According to ML-DFT (r2SCAN), Ni2MoO3 in P21 has an E_coh per atom of 5.19 eV per atom.

According to ML-r²SCAN+rVV10, Mo15H17F2PO in P-1 has an E_coh per atom of 4.22 eV per atom.

According to ML-DFT (r2SCAN), AgSr2CaRh in P4/mmm has an E_coh per atom of 2.93 eV per atom.

At the ML-r²SCAN+rVV10 level, AlV3Ag9MoAs10 in P-31m shows an E_coh per atom of 3.56 eV per atom.

At the ML-r²SCAN+rVV10 level, BaYTaPdW3 in P4/nmm shows an E_coh per atom of 6.36 eV per atom.

At the ML-r²SCAN+rVV10 level, Pb2SrAlO in P4/nmm shows an E_coh per atom of 4.13 eV per atom.

At the ML-r²SCAN+rVV10 level, Mn12H32Br2CuO10 in P-1 shows an E_coh per atom of 3.47 eV per atom.

At the ML-DFT (r2SCAN) level, Sc2Ti2WIn in I-42m shows an E_coh per atom of 4.71 eV per atom.

According to ML-r²SCAN+rVV10, BaY2P in R-3m has an E_coh per atom of 4.46 eV per atom.

At the ML-DFT (r2SCAN) level, Na2Zn(OH)4 in P21/c shows an E_coh per atom of 3.63 eV per atom.

At the ML-DFT (r2SCAN) level, Hg2Ir5Sn in Pbam shows an E_coh per atom of 4.73 eV per atom.

At the ML-r²SCAN+rVV10 level, C12H15IN4O7 in P-1 shows an E_coh per atom of 4.60 eV per atom.

At the ML-DFT (r2SCAN) level, La8SrSi2 in C2/m shows an E_coh per atom of 4.17 eV per atom.

According to ML-DFT (r2SCAN), BaHfMn5InPd7 in Pnma has an E_coh per atom of 4.26 eV per atom.

According to ML-DFT (r2SCAN), Zr2RhPd3Ga4 in P-4m2 has an E_coh per atom of 4.75 eV per atom.

At the ML-DFT (r2SCAN) level, Ca9La2Zn9NiRh in P-3m1 shows an E_coh per atom of 2.52 eV per atom.

At the ML-DFT (r2SCAN) level, Y2Al4Ga9Sn3 in Cm shows an E_coh per atom of 3.36 eV per atom.

According to ML-DFT (r2SCAN), Sr14CaMg9ZnCd14 in P-4m2 has an E_coh per atom of 1.75 eV per atom.

At the ML-DFT (r2SCAN) level, Cs3TaSe4 in P-43m shows an E_coh per atom of 3.85 eV per atom.

At the ML-DFT (r2SCAN) level, Ta6MnSnRu4 in Pnma shows an E_coh per atom of 6.96 eV per atom.

According to ML-DFT (r2SCAN), Ra2Pb3O8 in C2/m has an E_coh per atom of 4.22 eV per atom.

At the ML-DFT (r2SCAN) level, YAgThTe4 in P2/m shows an E_coh per atom of 4.36 eV per atom.

According to ML-DFT (r2SCAN), Ca3MgIn3 in C2/m has an E_coh per atom of 2.61 eV per atom.

According to ML-DFT (r2SCAN), Zn2RhGa3 in Fmmm has an E_coh per atom of 3.02 eV per atom.

At the ML-r²SCAN+rVV10 level, C16H16N2O in P-1 shows an E_coh per atom of 5.03 eV per atom.

According to ML-DFT (r2SCAN), TiFeNi in Imma has an E_coh per atom of 4.93 eV per atom.

At the ML-DFT (r2SCAN) level, Sr3CoO2 in C2/c shows an E_coh per atom of 4.46 eV per atom.

At the ML-r²SCAN+rVV10 level, calcium selenate in Pnma shows an E_coh per atom of 4.51 eV per atom.

According to ML-DFT (r2SCAN), Rb11Ta3Re2O20 in P4/ncc has an E_coh per atom of 5.16 eV per atom.

At the ML-DFT (r2SCAN) level, Hf24SnSi7O64 in P-42m shows an E_coh per atom of 7.40 eV per atom.

At the ML-DFT (r2SCAN) level, SrAg3Sn2 in P63/mmc shows an E_coh per atom of 3.04 eV per atom.

At the ML-r²SCAN+rVV10 level, Rb4In2Cu3Ag3Te8 in Pmma shows an E_coh per atom of 3.12 eV per atom.